Values estimated by a neural network (not first-principles results):

ML-r2SCAN gives the CuTe/AlN(000-1) contact a specific interface energy γi of 1.88 J/m2.
ML-r²SCAN+U and HSE06 predicts that Ba3YCr2Pb2F17 (P-1) has an εs of 13.7.
ML-r2SCAN gives CrRh4CuAl2 (P4/mmm) a shear modulus μ of 97 GPa.
ML-r2SCAN predicts that rhombohedral Mn3V6Co2Ge4 (R3m, rhombohedral) has a formation energy of -0.29 eV atom⁻¹.
ML-HSEsol predicts that trigonal thallium(I) telluride (P-3m1, trigonal) has an estimated band-gap energy of 0.00 eV.
ML-r²SCAN+rVV10 gives monolayer SnS2 on Mg(10-10) a work of separation without relaxation of 7.20 J/m2.
ML-r²SCAN, quasi-harmonic to first order gives rhombohedral Na4InRh3O8 (R-3m, rhombohedral) a direction-averaged linear expansion coefficient αL(300 K) computed with the r2SCAN functional of 11.0 10⁻⁶/K.
ML-r²SCAN+rVV10 gives amorphous Zn0.6In0.32Al0.08O1.2 (remark: a learned potential made the glass) a mass density (ρ) of 5.88 g cm⁻³.